Estimates from a network trained on simulations for known or invented materials (not simulated directly)

compound, symmetry, case, theory, remark, result
amorphous Ge32As10Se41Te17, -, -, ML-DFT-HSE06, a learned potential made the glass, estimated gap without tail states 1.7 eV
RuAl(110) in contact with Ta-terminated tungsten carbide-type TaN(0001), -, -, ML-r2SCAN+rVV10, this method failed a lab check, separation work 5.5 J/m²
P-43m Cu3TaS4(100) on I-4 Cu2ZnSnS4(100), -, -, ML-r2SCAN+rVV10, this method failed a lab check, ideal work of separation (W_sep) 0.6 J/m²
GeAsSe glass (atomic ratio Ge:As:Se = 6:8:86), -, -, ML-r2SCAN+D3, a learned potential made the glass, estimated gap without tail states 1.7 eV
MgBeTeSe, R3m, N on Te's site, ML-r2SCAN+rVV10 with HSE06 band edges, further charges may be stable, E(-/0) - E_VBM 0.2 eV
CuBe2CoO4, R3m, -, ML-r2SCAN+U and HSE06, -, static dielectric constant ε_0 8
MoN on β-Ga2O3(001), -, -, ML-r2SCAN with HSE06 band edges, this method failed a lab check, electron Schottky barrier 0.4 eV
"interface of BiAlO3 with SrZrxHf1−xO3 (x = 0.75), (001) orientation, at the in-plane lattice constant of BaTiO3", -, -, an ML model of a dielectric-dependent hybrid+SOC, this method failed a lab check, conduction band offset (second layer relative to the first layer) 2.2 eV
Pt3Sn(111) in contact with Co-terminated CoSi(111), -, -, ML-r2SCAN+rVV10, this method failed a lab check, separation work 3.2 J/m²
cubic ReAl12, "Im-3, No. 204", "interchange of one Al atom and one Re atom, charge: 0", ML-DFT-r2SCAN, -, energy required to interchange two atoms on nearby lattice sites 2.3 eV
rhombohedral Am4Po3S6O6, "R3, No. 146", -, ML-DFT-r2SCAN, -, high-frequency dielectric constant 10
monoclinic Lu2Hf2O7 (10-2) surface, "C2/m, No. 12", from the bulk band edges, ML-DFT-HSE06, -, ionization potential (IP) 7.7 eV
BaHg2Se3, Cc, (001) surface, ML-r2SCAN+rVV10, -, surface energy 0.4 J/m²
hexagonal Mo2Zn3Ga (10-10) surface, "P63/mmc, No. 194", -, ML-DFT-r2SCAN, -, work function 4.5 eV
La2MnO5, Pnma, -, ML-DFT-PBEsol, -, bulk modulus B_0 136 GPa
monoclinic SrGa2O4, "C2, No. 5", -, ML-DFT-r2SCAN, -, electronic dielectric permittivity ε_el (r2SCAN meta-GGA) 3.2
rhombohedral Na2CaGeCl6 (0001) surface, "R3, No. 146", -, ML-r2SCAN+rVV10, -, surface energy 0.3 J/m²
cubic IrTi12, "Im-3, No. 204", -, ML-DFT-r2SCAN, -, Drude plasma frequency 2.1 eV
GaGeS glass (atomic ratio Ga:Ge:S = 12:5:83), -, -, ML-r2SCAN+D3, a learned potential made the glass, formation energy per atom (ΔE_f) -0.2 eV per atom
monoclinic Zn2MnTa2O8, "C2/c, No. 15", -, ML-r2SCAN+U, -, hole mass 12 m0
rhombohedral MgB9N, "R-3m, No. 166", substitutional C impurity at the N site, ML-DFT-HSE06, further charges may be stable, E(0/+) - E_VBM 0.2 eV
ZnO, P63mc, V on Zn's site, ML-r2SCAN with HSE06 band edges, further charges may be stable, E(0/+) - E_VBM 2.5 eV
tetragonal Ba5La3F, "I4/mcm, No. 140", "vacancy-mediated Ba self-diffusion, ion charge: 2, path: the easiest", ML-HSE06 on a learned potential's paths, -, migration barrier 0.4 eV
Bi3Ta on amorphous SiO2, -, -, ML-DFT-r2SCAN, a learned potential made the glass; this method failed a lab check, effective work function (EWF) 4.1 eV
P21/m Nb2Se3(10-1) on F-43m GaP(110), -, -, ML-r2SCAN+rVV10, this method failed a lab check, ideal work of separation (W_sep) 0.4 J/m²
MgAl2O4(100) on a KrF2(101) substrate, -, -, ML-r2SCAN+rVV10, this method failed a lab check, ideal work of separation (W_sep) 2.2 J/m²
Sr2YbRuO6, P21/c, at 300 K, ML-DFT-r2SCAN, -, κ_L (isotopically pure) 3 W/m·K
triclinic Mg2BN3OF4 (10-1) surface, "P-1, No. 2", -, ML-r2SCAN+rVV10, -, surface energy 0.5 J/m²
trigonal LaPt2Si2, "P-31m, No. 162", -, ML-DFT-r2SCAN, -, estimated energy band gap 0.0 eV
orthorhombic TeMoSeO6 (001) surface, "P21212, No. 18", -, ML-r2SCAN+U+rVV10, -, surface energy 0.3 J/m²
orthorhombic Ag6RuRh2Pb4F26, "Cmce, No. 64", -, ML-DFT-HSE06, -, estimated energy band gap 1.8 eV
orthorhombic MgAl3As3Te (010) surface, "Pmc21, No. 26", -, ML-DFT-r2SCAN, -, surface energy 0.5 J/m²